Learned estimates of DFT results for real and hypothetical materials (not first-principles results)

Formula & Functional & Remark & Valence band offset (first layer relative to the second layer) [eV] \\
\hline
Mg$_{0.375}$Cd$_{0.1875}$Zn$_{0.4375}$O–ZnO heterointerface, coherently strained to (10−10)-oriented Cd$_{0.125}$Zn$_{0.875}$O & ML-HSE06 + SOC & this method failed a lab check & -0.31 \\
Hg$_{0.25}$Zn$_{0.75}$S$_{0.125}$Te$_{0.875}$–In$_{0.5}$Al$_{0.4375}$Ga$_{0.0625}$As$_{0.875}$Sb$_{0.125}$ heterointerface, coherently strained to (001)-oriented AlSb & ML-HSE06 + SOC & this method failed a lab check & -0.06 \\
In0.875Ga0.125As/In0.3125Ga0.6875As0.0625Sb0.9375 on AlSb(001) & ML-HSE06 + SOC & this method failed a lab check & -0.50 \\
In0.25Ga0.75As0.0625Sb0.9375/Al0.75Ga0.25As0.0625Sb0.9375 on InAs0.875P0.125(001) & ML-HSE06 + SOC & this method failed a lab check & 0.42 \\
Al0.3125Ga0.6875As/GaP0.5625Sb0.4375 on GaAs0.8125Sb0.1875(001) & ML-HSE06 + SOC & this method failed a lab check & -0.36 \\
Zn0.9375Mg0.0625Se/In0.25Al0.75As on Zn0.5625Cd0.4375Se0.75Te0.25(001) & ML-HSE06 + SOC & this method failed a lab check & -0.51 \\
Ga$_{0.6875}$In$_{0.3125}$P–Ge heterointerface, coherently strained to (001)-oriented GaAs & ML-HSE06 + SOC & this method failed a lab check & -0.93 \\
CdTe$_{0.0625}$S$_{0.9375}$–Al$_{0.25}$Ga$_{0.75}$P$_{0.1875}$Sb$_{0.8125}$ heterointerface, coherently strained to (001)-oriented InP & ML-HSE06 + SOC & this method failed a lab check & -1.63 \\
Al$_{0.75}$Ga$_{0.25}$As$_{0.5625}$Sb$_{0.4375}$–InSb$_{0.5}$P$_{0.5}$ heterointerface, coherently strained to (001)-oriented InAs & ML-HSE06 + SOC & this method failed a lab check & -0.17 \\
Al$_{0.5625}$Ga$_{0.4375}$P$_{0.6875}$Sb$_{0.3125}$–GaAs heterointerface, coherently strained to (001)-oriented GaAs$_{0.8125}$P$_{0.1875}$ & ML-HSE06 + SOC & this method failed a lab check & -0.01 \\
Sn/MgS on Si(001) & ML-HSE06 + SOC & this method failed a lab check & 2.53 \\
Ga$_{0.25}$In$_{0.75}$As–AlSb$_{0.75}$As$_{0.25}$ heterointerface, coherently strained to (001)-oriented AlP & ML-HSE06 + SOC & this method failed a lab check & -0.25 \\
In$_{0.0625}$Al$_{0.875}$Ga$_{0.0625}$As–Zn$_{0.1875}$Cd$_{0.3125}$Mg$_{0.5}$S heterointerface, coherently strained to (110)-oriented Ge & ML-HSE06 + SOC & this method failed a lab check & 1.75 \\
AlSb$_{0.5}$As$_{0.5}$–GaAs heterointerface, coherently strained to (001)-oriented In$_{0.9375}$Ga$_{0.0625}$P & ML-HSE06 + SOC & this method failed a lab check & -0.17 \\
Al$_{0.5625}$In$_{0.4375}$As–Ge$_{0.03125}$Si$_{0.96875}$ heterointerface, coherently strained to (001)-oriented Si & ML-HSE06 + SOC & this method failed a lab check & 0.32 \\
In$_{0.5}$Ga$_{0.5}$As$_{0.8125}$P$_{0.1875}$–ZnTe$_{0.625}$S$_{0.375}$ heterointerface, coherently strained to (001)-oriented InP & ML-HSE06 + SOC & this method failed a lab check & 0.23 \\
In0.8125Ga0.1875P/InAs0.25P0.75 on InP(110) & ML-HSE06 + SOC & this method failed a lab check & -0.13 \\
In$_{0.1875}$Ga$_{0.8125}$As$_{0.5}$P$_{0.5}$–Al$_{0.6875}$Ga$_{0.3125}$Sb$_{0.6875}$P$_{0.3125}$ heterointerface, coherently strained to (001)-oriented GaAs & ML-HSE06 + SOC & this method failed a lab check & -0.62 \\
Ga$_{0.125}$In$_{0.875}$As–Al$_{0.4375}$In$_{0.5625}$As heterointerface, coherently strained to (001)-oriented InP & ML-HSE06 + SOC & this method failed a lab check & 0.33 \\
CdTe$_{0.25}$S$_{0.75}$–In$_{0.375}$Ga$_{0.625}$As$_{0.3125}$Sb$_{0.6875}$ heterointerface, coherently strained to (001)-oriented GaSb & ML-HSE06 + SOC & this method failed a lab check & -1.16 \\
In$_{0.3125}$Ga$_{0.6875}$As$_{0.3125}$Sb$_{0.6875}$–In$_{0.0625}$Al$_{0.4375}$Ga$_{0.5}$As$_{0.5}$Sb$_{0.5}$ heterointerface, coherently strained to (001)-oriented GaSb & ML-HSE06 + SOC & this method failed a lab check & 0.22 \\
InP$_{0.5625}$As$_{0.4375}$–GaAs heterointerface, coherently strained to (001)-oriented In$_{0.1875}$Al$_{0.8125}$As & ML-HSE06 + SOC & this method failed a lab check & -0.10 \\
GaSb$_{0.875}$As$_{0.125}$–In$_{0.1875}$Al$_{0.25}$Ga$_{0.5625}$Sb heterointerface, coherently strained to (001)-oriented InAs & ML-HSE06 + SOC & this method failed a lab check & -0.01 \\
InP$_{0.5625}$As$_{0.4375}$–InAs heterointerface, coherently strained to (110)-oriented CdSe$_{0.6875}$Te$_{0.3125}$ & ML-HSE06 + SOC & this method failed a lab check & -0.14 \\
Zn$_{0.6875}$Mg$_{0.3125}$O–In$_{0.0625}$Al$_{0.0625}$Ga$_{0.875}$N heterointerface, coherently strained to (0001)-oriented GaN & ML-HSE06 + SOC & this method failed a lab check & -0.22 \\
Si$_{0.28125}$Ge$_{0.65625}$Sn$_{0.0625}$–Al$_{0.4375}$In$_{0.5625}$As heterointerface, coherently strained to (110)-oriented Ge & ML-HSE06 + SOC & this method failed a lab check & 0.46 \\
Zn$_{0.5}$Hg$_{0.5}$Se–MgSe heterointerface, coherently strained to (001)-oriented In$_{0.25}$Al$_{0.75}$Sb & ML-HSE06 + SOC & this method failed a lab check & 1.04 \\
InAs–Ge$_{0.125}$Si$_{0.875}$ heterointerface, coherently strained to (110)-oriented GaAs & ML-HSE06 + SOC & this method failed a lab check & 0.45 \\
Cd$_{0.5625}$Zn$_{0.4375}$Se–In$_{0.375}$Al$_{0.625}$As$_{0.125}$P$_{0.875}$ heterointerface, coherently strained to (001)-oriented GaAs & ML-HSE06 + SOC & this method failed a lab check & -0.06 \\
GaSb$_{0.1875}$As$_{0.8125}$–Ge$_{0.125}$Si$_{0.875}$ heterointerface, coherently strained to (001)-oriented Si$_{0.59}$Ge$_{0.41}$ & ML-HSE06 + SOC & this method failed a lab check & 0.55 \\
In$_{0.6875}$Ga$_{0.3125}$As$_{0.1875}$P$_{0.8125}$–GaSb$_{0.4375}$As$_{0.5625}$ heterointerface, coherently strained to (001)-oriented GaAs & ML-HSE06 + SOC & this method failed a lab check & -0.82 \\
Ga$_{0.4375}$In$_{0.5625}$As–In$_{0.125}$Ga$_{0.875}$As$_{0.3125}$Sb$_{0.6875}$ heterointerface, coherently strained to (001)-oriented GaSb & ML-HSE06 + SOC & this method failed a lab check & -0.33 \\